Surrogate-model predictions

Task: estimate the ML-estimated r²SCAN+rVV10 result for the interface between Ga(010) and α-cristobalite-structured SiO2(001) (remark: this method failed a lab check: a work of adhesion's change between two substrates).
Answer: ideal work of separation (W_sep) 1.6 J/m2

Task: estimate the ML-estimated r²SCAN+rVV10 result for a film of cubic Fe(100) on tetragonal TiAl3(001).
Answer: separation work 4.31 J/m2

Q: What does ML-estimated r²SCAN+rVV10 give for a film of hexagonal Cr2AlC(0001) on monoclinic BiSe2(100) (remark: this method failed a lab check: work of separation)?
A: The separation work is 3.07 J/m2.

Task: estimate the ML-estimated r²SCAN+rVV10 result for a film of orthorhombic NiSi(111) on D0a TaNi3(010).
Answer: separation work 4.69 J/m2

Q: What does ML-estimated r²SCAN+rVV10 give for the interface between Sr(111) and MgTiO3(10−14) (remark: this method failed a lab check: a work of adhesion's change between two substrates)?
A: The ideal work of separation (W_sep) is 1.12 J/m2.

Q: What does ML-estimated r²SCAN+rVV10 give for P21/m HfTe3(001) on Pnnm FeAs2(101) (remark: this method failed a lab check: work of separation)?
A: The separation work is 0.92 J/m2.

Q: What does ML-estimated r²SCAN+rVV10 give for P42/mmc PtS(100) on R-3m RbHoS2(0001)?
A: The separation work is 0.74 J/m2.

Task: estimate the ML-estimated r²SCAN+rVV10 result for the interface between CuZn(110) and TiSi-terminated Ti5Si3(0001) (remark: this method has passed no lab check, and failed one on pairs that react).
Answer: ideal work of separation (W_sep) 2.84 J/m2

Task: estimate the ML-estimated r²SCAN+rVV10 result for a film of D022 NbGa3(001) on cubic YN(100) (remark: this method failed a lab check: work of separation).
Answer: separation work 1.31 J/m2

Q: What does ML-estimated r²SCAN+rVV10 give for a film of trigonal Ni2In3(10-10) on tetragonal Ga2Te5(100) (remark: this method failed a lab check: work of separation)?
A: The separation work is 1.12 J/m2.

Q: What does ML-estimated r²SCAN+rVV10 give for a film of trigonal Zr5Te6(11-20) on rhombohedral LiPb(10-11)?
A: The separation work is 1.18 J/m2.

Q: What does ML-estimated r²SCAN+rVV10 give for a film of tetragonal NbPd3(112) on trigonal BaMg2Sb2(0001) (remark: this method failed a lab check: work of separation)?
A: The separation work is 1.89 J/m2.